ML-DFT (r2SCAN) predicts that CaCeF8Na2 in I-4m2, No. 119 has a predicted electronic band gap of 3.0 eV.
ML-r²SCAN+rVV10 with HSE06 band edges predicts that α-In2Se3 monolayer (tetrahedral In down) supported on TiTe2 (remark: this method failed a lab check) has an electron barrier height of 1.0 eV.